Approximate values from a learned model for materials that may not exist:

We ran ML-r²SCAN+rVV10 with HSE06 band edges on CaAgAs(10-10) on a TeO2(100) substrate, fit 2 and found that its valence offset (film less substrate) is 3.1 eV.
We ran ML-r²SCAN+rVV10 with HSE06 band edges on RbTmS2(0001) on a rhombohedral GeTe(11-20) substrate (remark: 4f levels left out) and found that its valence offset (film less substrate) is 0.2 eV.
We ran ML-r²SCAN+rVV10 with HSE06 band edges on SiGe(110) on a ZnO(10-10) substrate, fit 2 and found that its valence offset (film less substrate) is 2.6 eV.
We ran ML-r²SCAN+rVV10 with HSE06 band edges on R-3c Ga2O3(0001) on I4/mmm Sr4P2O(101), fit 3 and found that its valence offset (film less substrate) is -3.2 eV.
We ran ML-r²SCAN+rVV10 with HSE06 band edges on cubic HfO2(111) on a Ta3N5(110) substrate and found that its valence offset (film less substrate) is -1.7 eV.
We ran ML-r²SCAN+rVV10 with HSE06 band edges on ScN(100) on a CsS(011) substrate and found that its valence offset (film less substrate) is 0.5 eV.
When tetragonal PbTiO3(210) on a rhombohedral Al2O3(0001) substrate is calculated with ML-r²SCAN+rVV10 with HSE06 band edges, the valence offset (film less substrate) is 1.5 eV.
We ran ML-r²SCAN+rVV10 with HSE06 band edges on SnO2(100) on a ZrS2(0001) substrate and found that its valence offset (film less substrate) is -2.0 eV.
We ran ML-r²SCAN+rVV10 with HSE06 band edges on PbBrF(001) on a Bi2Se3(0001) substrate and found that its valence offset (film less substrate) is -1.8 eV.
We ran ML-r²SCAN+rVV10 with HSE06 band edges on FeSi(100) on a Rb2P3(111) substrate and found that its valence offset (film less substrate) is -0.2 eV.
We ran ML-r²SCAN+rVV10 with HSE06 band edges on BiScO3(010) on a Ba3V2O8(01-12) substrate and found that its valence offset (film less substrate) is 0.8 eV.
We ran ML-r²SCAN+rVV10 with HSE06 band edges on Immm Rb2PtS2(001) on Fddd Ag2SO4(011) and found that its valence offset (film less substrate) is 1.6 eV.
We ran ML-r²SCAN+rVV10 with HSE06 band edges on RbPrSe2(10-14) on a LiAlGe(110) substrate (remark: 4f levels left out) and found that its valence offset (film less substrate) is -2.0 eV.
We ran ML-r²SCAN+rVV10 with HSE06 band edges on Ca3SnO(110) on a SnS(100) substrate, fit 2 and found that its valence offset (film less substrate) is 1.6 eV.
When I-42d AgAlS2(101) on P4mm PbTiO3(100) is calculated with ML-r²SCAN+rVV10 with HSE06 band edges, the valence offset (film less substrate) is 1.2 eV.
We ran ML-r²SCAN+rVV10 with HSE06 band edges on GeSe(100) on a Si(100) substrate, fit 2 and found that its valence offset (film less substrate) is -0.1 eV.
We ran ML-r²SCAN+rVV10 with HSE06 band edges on Pm-3m BaSnO3(110) on Fd-3m Ge(100) and found that its valence offset (film less substrate) is -3.2 eV.
When Si(111) on a TiNiSn(110) substrate is calculated with ML-r²SCAN+rVV10 with HSE06 band edges, the valence offset (film less substrate) is 0.1 eV.
When LaYO3(100) on a trigonal Si3N4(10-10) substrate is calculated with ML-r²SCAN+rVV10 with HSE06 band edges, the valence offset (film less substrate) is -1.7 eV.
We ran ML-r²SCAN+rVV10 with HSE06 band edges on Fd-3m Lu2Sn2O7(110) on Fd-3m Si(100), fit 3 and found that its valence offset (film less substrate) is -3.0 eV.
When Cs2PtCl6(100) on a SrGd2O4(001) substrate is calculated with ML-r²SCAN+rVV10 with HSE06 band edges (remark: 4f levels left out), the valence offset (film less substrate) is -0.8 eV.
When ZnGeP2(100) on a rhombohedral Ga2O3(01-12) substrate is calculated with ML-r²SCAN+rVV10 with HSE06 band edges, the valence offset (film less substrate) is 3.3 eV.
When Bi2MgO6(101) on an YScO3(001) substrate is calculated with ML-r²SCAN+rVV10 with HSE06 band edges, the valence offset (film less substrate) is -0.2 eV.
When Si(111) on a CdTe(110) substrate is calculated with ML-r²SCAN+rVV10 with HSE06 band edges, the valence offset (film less substrate) is 0.7 eV.